Surrogate-model predictions

| Crystal | Method | Remark | Work of separation [J/m²] |
|---|---|---|---|
| hexagonal InN(11-20)/cubic CuI(110) interface | ML-predicted r²SCAN+rVV10 | - | 0.6 |
| I-42d ZnSnP2(100) on Pnma CaZrO3(010) | ML-predicted r²SCAN+rVV10 | - | 0.7 |
| cubic V3Sn(100)/orthorhombic InGaN2(010) [wurtzite (10-10)] interface | ML-predicted r²SCAN+rVV10 | this method failed a lab check: work of separation | 3 |
| orthorhombic Ni2Si(101)/cubic PbSe(111) interface | ML-predicted r²SCAN+rVV10 | this method failed a lab check: work of separation | 1.3 |
| Pnma BaCO3(001) on R-3m RbNdO2(0001) | ML-predicted r²SCAN+rVV10 | - | 0.7 |
| orthorhombic HfSi(001)/tetragonal Pt2Si(101) interface | ML-predicted r²SCAN+rVV10 | - | 3.4 |
| cubic YbHg(111)/tetragonal Gd2BiO2(103) interface | ML-predicted r²SCAN+rVV10 | - | 1.1 |
| P42/mnm V8N(100) on P213 CoSi(110) | ML-predicted r²SCAN+rVV10 | - | 4.7 |
| I4/m Ti5Se4(110) on I4/m Ta4N5(100) | ML-predicted r²SCAN+rVV10 | - | 1.9 |
| Cmcm ScGe(001) on Cmcm La3TaO7(110) | ML-predicted r²SCAN+rVV10 | this method failed a lab check: work of separation | 1.5 |
| P42/mnm TaO2(101) on Imm2 Cu2GeTe3(121) | ML-predicted r²SCAN+rVV10 | - | 1.3 |
| cubic GaP(111)A/tetragonal TeO2(110) interface | ML-predicted r²SCAN+rVV10 | - | 1.1 |